None of the values below was calculated or measured; each is a machine-learned estimate of what the named method would yield. Some random noise has been added.

Using ML-r2SCAN+rVV10, we find that the relaxed work of separation for the niobium(110)/FeB-structured hafnium monosilicide (210) junction incorporating 14.1 Zr atoms per square nanometre (remark: this method has passed no lab check, and failed one on pairs that react) is 3.1 J/m^2.
The relaxed interfacial work of separation for the cerium(001)/C40-structured tantalum disilicide (10-11) interface with 1.10 ML of C (remark: not checked against measurements), according to ML-r2SCAN meta-GGA, is 2.2 J/m^2.
The interfacial work of separation for nickel monoaluminide (110) on C40-structured vanadium disilicide (11-21) with 10.5 Cl atoms per square nanometre where the two meet (remark: not checked against measurements), according to ML-r2SCAN meta-GGA, is 0.5 J/m^2.
As for copper(111) deposited over O at 13.7 atoms per nm² on tugarinovite-structured molybdenum dioxide (010) (remark: this method has passed no lab check, and failed one on pairs that react), the relaxed separation energy per unit area with ML-r2SCAN+rVV10 comes out at about 2.1 J/m^2.
When an interface holding C at a dose of 1.1e15 cm^-2 between molybdenum(110) and tantalum nitride (001) (rock salt type) (remark: not checked against measurements) is treated with ML-r2SCAN meta-GGA, the interfacial work of separation is 3.1 J/m^2.
For an interface holding a sheet density of 1.2e15 B atoms per cm² between tungsten(110) and X1 oxyorthosilicate-structured lanthanum oxyorthosilicate (-101) (remark: not checked against measurements), the work of adhesion (energy per area to part the interface into relaxed surfaces, leaving the impurity where the energy is lower) expected from ML-r2SCAN meta-GGA is 0.7 J/m^2.
Modelling rhombohedral oxyfluoride-structured yttrium oxyfluoride (0001) coated with cobalt(0001), with 6.7 atoms of F per square nanometre at the boundary (remark: not checked against measurements) with ML-r2SCAN meta-GGA, one finds that the relaxed work of separation (impurity left on the energetically preferred surface) is about 0.4 J/m^2.
The value we adopt for the ML-r2SCAN meta-GGA relaxed separation work of palladium(001) bonded to BaO-terminated cubic perovskite-structured barium titanate (001) with 5.0e14 Mn atoms per square centimetre in between (remark: not checked against measurements) is about 1.3 J/m^2.
This section concerns palladium(111)/silica(101) (α-cristobalite type) with F at an areal density of 11.0 nm^-2 between film and substrate (remark: not checked against measurements), whose impurity-modified work of separation in ML-r2SCAN meta-GGA is 0.7 J/m^2.
In the ML-r2SCAN+rVV10 description of nickel(001) on alumina(11-20) (corundum type) with Zr impurities at 7.0e14 cm⁻² where the two meet (remark: this method failed a lab check: a work of adhesion's change between two substrates), the relaxed adhesion energy (work per area to split the interface, minimized over which surface keeps the impurity) is about 1.88 J/m^2.
Our ML-r2SCAN+rVV10 estimate of the work of separation (relaxed separated slabs minus the joined interface, per unit area, with the impurity on its preferred side) for an interface holding 8.2 atoms/nm² of N between aluminum(001) and alumina(0001) (corundum type) (remark: this method failed a lab check: a work of adhesion's change between two substrates) is 1.8 J/m^2.
Property: relaxed film-substrate work of separation; system: molybdite-structured molybdenum trioxide (100) covered first with 8.7e14 atoms/cm² of Si and then with ruthenium(0001) (remark: this method failed a lab check: a work of adhesion's change between two substrates); ML-r2SCAN+rVV10 value: 2.09 J/m^2.
The ML-r2SCAN+rVV10 data give the relaxed work of separation (cost per unit area of detaching the film, with the impurity on the more favourable face) for tin(100) in contact with titanium disilicide (010) (C49 type) across an interface containing 13.3 atoms of F per square nanometre (remark: this method has passed no lab check, and failed one on pairs that react) as 0.5 J/m^2.
For the interface between copper(001) and aluminium diboride-structured magnesium diboride (10-11) containing Cl at an areal density of 7.4 nm^-2 (remark: this method has passed no lab check, and failed one on pairs that react), we find the ML-r2SCAN+rVV10 relaxed separation energy per unit area to be 0.59 J/m^2.
Our ML-r2SCAN+rVV10 estimate of the relaxed interfacial work of separation for the interface between osmium(0001) and C-terminated tungsten carbide-structured tungsten carbide (0001) containing a sheet density of 6.8e14 Mn atoms per cm² (remark: this method has passed no lab check, and failed one on pairs that react) is 3.4 J/m^2.
Note that the ML-r2SCAN meta-GGA relaxed work of adhesion for the tin(100)/C49-structured hafnium disilicide (111) junction incorporating an amount of B equivalent to 1/2 ML (remark: not checked against measurements) is 0.8 J/m^2.
